Read every value below as a machine-learned estimate of what the stated method would give, not as a calculation or measurement. Some random noise has been added.

With the ML-estimated HSE06 functional, the binding energy (neutral defects, positive if bound) for Bi on Ga's site next to Si on N's site in wurtzite GaN (P63mc) works out to 3.95 eV.
The value we adopt for the ML-estimated HSE06 binding energy for neutral pair from neutral constituents (> 0 is attractive) of Si-site Ta next to Si-site P in 3C-CSi (F-43m) is about 1.14 eV.
In ML-estimated HSE06, the E$_{b}$ (energy released on pairing) for neutral defects associated with the Ta-vacancy pair (Ta$_\text{Ge}$–Va$_\text{O}$) in α-quartz GeO$_{2}$ is -0.1 eV.
For the germanium–gold complex (Ge_Zr–Au_i) in ordered Hf0.5Zr0.5O2 (Pc, an ordered alloy), the ML-estimated HSE06 complex binding energy (positive if bound) for neutral pair from neutral constituents is 1.83 eV.
